Values estimated by a neural network for possibly hypothetical materials (not simulated directly):

With ML-r2SCAN, we obtain for CaMn3ZnGa8Ag4 [I4/mmm] an estimated band gap of 0.00 eV. Calculations on tetragonal Cu₆Ir₃Sc₂Si₄ [#141] with ML-r2SCAN yield an estimated band gap of 0.00 eV. Calculations on monoclinic LaRb₃Sc₂Te₆ [#12] with ML-r2SCAN+rVV10 yield an estimated band gap of 1.42 eV. With ML-r2SCAN, we obtain for tetragonal CrF₈H₃Li₂Pr [#121] (remark: 4f levels left out) an estimated band gap of 2.10 eV. With ML-r2SCAN, we obtain for Hf6ZrTi2 [P6/mmm] an estimated band gap of 0.00 eV. Calculations on monoclinic Al₆NiTa₂ [#14] with ML-r2SCAN+rVV10 yield an estimated band gap of 0.00 eV. With ML-r2SCAN, we obtain for monoclinic Li₅Mo₁₂O₃₀ [#12] an estimated band gap of 0.00 eV. Calculations on orthorhombic Os₆PdZn₃Zr₆ [#62] with ML-r2SCAN yield an estimated band gap of 0.00 eV.